compound; space group; functional; C_abs/V of a small sphere in water (700–1350 nm) [μm²/μm³]
As7Be2SbZn6; P-6m2; ML-r2SCAN+rVV10; 1.76